Surrogate-model predictions for materials that may not exist:

SiPt<sub>7</sub> [Fm-3m]
functional: ML-r2SCAN
Young's modulus: 136 GPa

ordered Ba<sub>0.5</sub>Sr<sub>0.5</sub>InPt [P3m1]
functional: ML-r2SCAN
Young's modulus: 39.9 GPa

Hf<sub>2</sub>PdMg<sub>6</sub> [P-62m]
functional: ML-r2SCAN
Young's modulus: 86 GPa

Ba<sub>4</sub>GeO [Cmcm]
functional: ML-r2SCAN
Young's modulus: 23.7 GPa

Ni<sub>4</sub>Nb<sub>4</sub>Si<sub>7</sub> [I4/mmm]
functional: ML-r2SCAN
Young's modulus: 298 GPa

AcAsS [Pnma]
functional: ML-r2SCAN
Young's modulus: 108 GPa

Ga<sub>2</sub>PtCa<sub>2</sub> [C2/m]
functional: ML-r2SCAN
Young's modulus: 62 GPa

NbFe<sub>4</sub>Ge<sub>2</sub>BW<sub>8</sub> [P-3m1]
functional: ML-r2SCAN
Young's modulus: 287 GPa

LaZr16Tl7O48 [P42/mnm]
functional: ML-r2SCAN
Young's modulus: 186 GPa

VMnP [P-62m]
functional: ML-PBEsol
Young's modulus: 345 GPa

TaCd<sub>3</sub>Te<sub>6</sub> [R-3]
functional: ML-r2SCAN+rVV10
Young's modulus: 34.6 GPa

NaS<sub>4</sub>N<sub>3</sub> [P-1]
functional: ML-r2SCAN
Young's modulus: 15.7 GPa